These calculated values have been blurred a little, so none is exact

compound & symmetry & case & method & remark & result \\
\hline
4H-SiC & - & substitutional P on the Si site in the first coordination shell of the Be-on-Si substitution & approximate HSE06 & at or just beyond a band edge in HSE06 & position of the +1/0 level above the VBM -0.44 eV \\
BN & F-43m & carbon atom occupying a boron site next to oxygen on the nitrogen site & approximate HSE06 & C_B–O_N(-3) has rearranged away from the named sites; some electrons of C_B–O_N(-3) may be the host's own & -1/-3 thermodynamic level (from VBM) 5.48 eV \\
GaN & P63mc & Ge migration by the interstitial mechanism, wurtzite, charge +2 & approximate r2SCAN & - & migration barrier (within the (0 0 1) plane) 0.99 eV \\
monoclinic HfO2 & - & S_O-Zr_Hf complex & approximate HSE06 & - & +4/+2 level, VBM-referenced 1.08 eV \\
Ga2O3 & - & substitutional N on the O sublattice diffusing with a O vacancy carrying total charge +1, β-phase & approximate HSE06 & - & hopping barrier for long-range diffusion (along [0 1 0]) 2.39 eV \\
θ-Al2O3 & - & N-on-O substitution next to Ga substituting for Al & approximate HSE06 & - & binding energy (positive if they attract) (Ga_Al(0) + N_O(0) → Ga_Al–N_O(0)) -0.34 eV \\
beta-Si3N4 & - & H atom at an interstitial site beside Ti on the Si site & approximate HSE06 & - & thermodynamic +1/0 level above the valence band 2.96 eV \\
alpha-quartz SiO2 & P3221 & magnesium replacing a silicon atom next to zirconium at a silicon site & approximate HSE06 & - & binding energy with the Fermi level at mid-gap -0.2 eV \\
monoclinic ZrO2 & - & Sr on Zr's site next to Sr on Zr's site & approximate HSE06 & - & charge-conserving binding energy for Sr_Zr(-2) + Sr_Zr(-2) → Sr_Zr–Sr_Zr(-4) -0.56 eV \\
LaAlO3 & R-3c & F in interstitial configuration with charge -1, rhombohedral & approximate r2SCAN & - & migration barrier (in all three dimensions) 0.32 eV \\
diamond cubic Si & Fd-3m & extra, interstitial C atom next to interstitial N & approximate HSE06 & - & association energy for C_i(0) + N_i(0) → C_i–N_i(0) 3.58 eV \\
HfZrO4 & Pc & N on O's site next to W on Hf's site, an ordered alloy & approximate HSE06 & a level of N_O–W_Hf may be missing & CBM-referenced depth of ε(+1/0) 2.09 eV \\
HfSiO4 & I41/amd & Ti-on-Hf substitution next to the O vacancy & approximate HSE06 & some electrons of Ti_Hf–v_O(-3) may be the host's own & transition level below conduction band (-2/-3) 0.4 eV \\
wurtzite ZnO & P63mc & sodium on the zinc site beside sodium substituting for zinc & approximate HSE06 & a level of Na_Zn may be missing & reaction energy gain for Na_Zn(-1) + Na_Zn(-1) + h⁺ → Na_Zn–Na_Zn(-1) 0.18 eV \\
ZrSiO4 & I41/amd & Ga interstitial, q = +3, zircon-type & approximate HSE06 & - & long-range migration barrier (along [0 0 1]) 0.05 eV \\
Y2O3 & - & 0 state of vacancy-assisted S on O sites (with V_O), bixbyite & approximate r2SCAN & At the highest saddle the closed shell isn't the lowest electronic state & migration barrier (in all three dimensions) 2.7 eV \\